Machine-learning estimates, not calculations

formula	symmetry	case	method	remark	location of ε(-2/-3) above the valence band edge [eV]
HfO2	Pca21	1NN complex of the H interstitial with a single Nb atom replacing Hf	estimated HSE06	shallow levels aren't counted	5.58